Estimates for ideal, clean interfaces

Crystal & Theory & Remark & Result \\
\hline
R-3c Ti2O3(0001) on R-3m TlBiTe2(0001) & ML-predicted r2SCAN+rVV10 & this method failed a lab check: work of separation & work of separation (WoS) 0.5 J/m² \\
cubic BaSnO$_3$(100) grown on tetragonal Cu$_2$HgSiTe$_4$(001) & ML-predicted r2SCAN+rVV10 & - & work of separation (WoS) 1 J/m² \\
MgCu2-type HfMo$_2$(100) grown on stannite-type Ag$_2$ZnSnS$_4$(001) & ML-predicted r2SCAN+rVV10 & this method failed a lab check: work of separation & work of separation (WoS) 3.5 J/m² \\
hexagonal V$_2$AlC(0001) grown on CsCl-type TbMg(110) & ML-predicted r2SCAN+rVV10 & - & work of separation (WoS) 3 J/m² \\
monoclinic Ir$_4$Si$_5$(001) grown on body-centered cubic Li(110) & ML-predicted r2SCAN+rVV10 & - & work of separation (WoS) 2.6 J/m² \\
hexagonal Cd(10-10) grown on face-centered cubic Pt(111) & ML-predicted r2SCAN+rVV10 & - & work of separation (WoS) 3 J/m² \\
R-3m Bi(0001) on C2/m Ga4GeO8(20-1) & ML-predicted r2SCAN+rVV10 & this method failed a lab check: work of separation & work of separation (WoS) 0.4 J/m² \\
Nb(110)/KMgF$_3$(110) interface & ML-predicted r2SCAN+rVV10 & this method failed a lab check: a work of adhesion's change between two substrates & interfacial cleavage energy 0.7 J/m² \\
cubic V$_3$Si(110) grown on orthorhombic MoGe$_2$(001) & ML-predicted r2SCAN+rVV10 & - & work of separation (WoS) 4.7 J/m² \\
monoclinic MoO$_2$(010) grown on hexagonal Na$_3$P(0001) & ML-predicted r2SCAN+rVV10 & this method failed a lab check: work of separation & work of separation (WoS) 0.9 J/m² \\
Cmcm CaPtO3(110) on Fm-3m Rb2TeCl6(110) & ML-predicted r2SCAN+rVV10 & - & work of separation (WoS) 1 J/m² \\
hexagonal PtSb(10-10) grown on monoclinic SrGa$_4$O$_7$(110) & ML-predicted r2SCAN+rVV10 & this method failed a lab check: work of separation & work of separation (WoS) 1 J/m² \\
R-3m RbSmO2(0001) on F-43m BN(110) & ML-predicted r2SCAN+rVV10 & - & work of separation (WoS) 0.4 J/m² \\
C15 PrPt$_2$(111) grown on L12 PaIr$_3$(100) & ML-predicted r2SCAN+rVV10 & - & work of separation (WoS) 4.5 J/m² \\
Pm-3m MgAg(100) on P4/mcc NbTe4(110) & ML-predicted r2SCAN+rVV10 & - & work of separation (WoS) 1.3 J/m² \\
bct In(110) grown on kesterite-type Cu$_2$ZnSnS$_4$(100) & ML-predicted r2SCAN+rVV10 & this method failed a lab check: work of separation & work of separation (WoS) 1.2 J/m² \\